The (01-11) surface of BaCaZn2Si2 (P-3m1) was studied in ML-r2SCAN meta-GGA, where its specific surface energy equals 0.8 J m⁻².
Within ML-r2SCAN meta-GGA, the Hf3Y2Sb3 (0001) surface (P63/mcm, hexagonal) is found to have a specific surface energy of 1.2 J m⁻².
the Ti2CuIn (100) surface (P4/mmm, tetragonal) was studied in ML-r2SCAN meta-GGA, where its specific surface energy equals 1.7 J m⁻².
the Dy5Pd2Bi (103) surface (I4/mcm, tetragonal) was studied in ML-r2SCAN meta-GGA, where its specific surface energy equals 1.0 J m⁻².
the Bi12O16F5 (1-10) surface (P-1, triclinic) was studied in ML-r2SCAN meta-GGA, where its specific surface energy equals 0.3 J m⁻².
The (21-30) surface of ErAgPb (P-62m) was studied in ML-r2SCAN meta-GGA, where its specific surface energy equals 1.0 J m⁻².
the Th4BaSi2O6 (010) surface (C2, monoclinic) was studied in ML-r2SCAN+rVV10, where its specific surface energy equals 1.2 J m⁻².
The (110) surface of MgCd (Pm-3m) was studied in ML-r2SCAN meta-GGA, where its specific surface energy equals 0.7 J m⁻².
The (001) surface of BiMn8Cd7O16 (C2/m) was studied in ML-r2SCAN meta-GGA, where its specific surface energy equals 0.7 J m⁻².
the In4O4 (10-2) surface (P21/c, monoclinic) was studied in ML-r2SCAN+rVV10, where its specific surface energy equals 1.0 J m⁻².
Within ML-r2SCAN+rVV10, the Bi2AsS2 (100) surface (C2/m, monoclinic) is found to have a specific surface energy of 0.4 J m⁻².
Within ML-r2SCAN+rVV10, the Sr2ZrSe4 (111) surface (Pbam, orthorhombic) is found to have a specific surface energy of 0.6 J m⁻².
The (110) surface of YAl3N4 (Pm-3m) was studied in ML-r2SCAN meta-GGA, where its specific surface energy equals 0.8 J m⁻².
Within ML-r2SCAN meta-GGA, the (100) surface of Ba7CdZn16S24 (Pm) is found to have a specific surface energy of 0.6 J m⁻².
Within ML-r2SCAN meta-GGA, the Cs2Zn6O7 (110) surface (P42/mnm, tetragonal) is found to have a specific surface energy of 0.6 J m⁻².
the LuInN2 (11-20) surface (P3m1, trigonal) was studied in ML-r2SCAN+rVV10, where its specific surface energy equals 1.7 J m⁻².